All values below are estimates from a machine-learned model of what the named method would give, not calculations or measurements. Some random noise has been added.

In this work, the pair binding energy for neutral pair from neutral constituents (energy released on pairing) for Ru on Ge's site next to Si on O's site in rutile GeO2 (P42/mnm) at the ML-estimated hybrid DFT (HSE06) level is 1.2 eV.
The ML-estimated r²SCAN+rVV10 prediction for the impurity-modified work of separation of the Sr (111)/Ta-terminated ε-Fe2N-structured Ta2N (10-11) interface after the addition of 1.43 ML of B (remark: this method has passed no lab check, and failed one on pairs that react) is about 3.1 J/m^2.
For one Au atom in an interstitial position located at the Si (110)/Cd boundary (remark: an idealized interface), ML-estimated DFT (r2SCAN) gives the bulk-to-interface segregation energy as -2.8 eV.
[ML-estimated hybrid DFT (HSE06)] The Eb for neutral defects (positive = bound) for a defect pair of interstitial F and interstitial Co in diamond-cubic germanium is 0.6 eV.
The value we adopt for the ML-estimated hybrid DFT (HSE06) Eb for neutral pair from neutral constituents (positive means attraction) of the complex formed by a Mg substitutional on Hf and the O vacancy (MgHf–VO) in HfSiO4 (I4_1/amd, #141) is about 6.00 eV.
Based on ML-estimated r²SCAN+rVV10, the interfacial work of separation for Mo (110) on rock salt-structured TiN (110) with 9.2e14 Cl atoms per square centimetre where the two meet (remark: this method has passed no lab check, and failed one on pairs that react) is estimated at 1.31 J/m^2.
Modelling Ru_{Si}–Zr_{Si} in zinc-blende SiGe (modeled as an ordered alloy) with ML-estimated hybrid DFT (HSE06), one finds that the binding energy Eb for neutral pair from neutral constituents (> 0 is attractive) is 0.43 eV.
System: In2O3 (110) (bixbyite type) coated with Rh (001), with 9.0e14 atoms/cm² of C at the boundary (remark: this method failed a lab check: a work of adhesion's change between two substrates); functional: ML-estimated r²SCAN+rVV10; interfacial work of separation (both surfaces relaxed, impurity retained by the one that binds it more strongly): 1.9 J/m^2.
Within the ML-estimated hybrid DFT (HSE06) approximation, the binding energy for neutral defects (> 0 is attractive) for a pair made of vanadium on the lanthanum site and sulfur on the oxygen site in rhombohedral lanthanum aluminum oxide takes the value about 1.2 eV.
The ML-estimated DFT (r2SCAN) best-site segregation energy (interface minus semiconductor interior) for a single Co interstitial located at the Si (110)/IrSn2 (relaxed from COD 9009019) boundary (remark: an idealized interface) is about -1.93 eV.
In the ML-estimated hybrid DFT (HSE06) description of Mg on Ge's site next to Zr on Ge's site in zinc-blende SiGe (F-43m, an ordered alloy), the E$_b$ (energy released on pairing) for neutral pair from neutral constituents is 1.4 eV.
According to ML-estimated DFT (r2SCAN), the interfacial segregation energy for substitutional N placed at the Ni2B-on-Si (001) interface (remark: an idealized interface) equals -2.6 eV.
Density functional theory with ML-estimated hybrid DFT (HSE06) puts the pair binding energy (neutral defects, energy released on pairing) for a Sb–Nb defect pair (Sb_{O}–Nbᵢ) in monoclinic zirconium(IV) oxide at 2.8 eV.
Here the E_b for neutral defects (positive if bound) for a Na–Ni defect pair (Na_Ge–Ni_i) in zinc-blende Si0.5Ge0.5 (an ordered alloy) is given by ML-estimated hybrid DFT (HSE06) as 2.6 eV.
Question: For a vacancy of Si next to F on Ge's site in zinc-blende SiGe (F-43m, an ordered alloy), what is the binding energy (positive if they attract) (between neutral defects) in ML-estimated hybrid DFT (HSE06)? Answer: about 1.86 eV.
For the binding energy (positive if they attract) (between neutral defects) for Nb on Si's site next to Zn on Si's site in diamond cubic Si (Fd-3m), the ML-estimated hybrid DFT (HSE06) value is about 1.9 eV.
With the ML-estimated hybrid DFT (HSE06) functional, the binding energy for neutral defects (energy cost of separating the pair) for a magnesium–tantalum defect pair (Mg_Ge–Ta_i) in diamond-cubic Ge (Fd-3m) works out to 2.0 eV.
